ML-r2SCAN+U predicts that Rh7CuGa8V14O44 in P-1 has a density of states effective mass for electrons of 8.8 mₑ.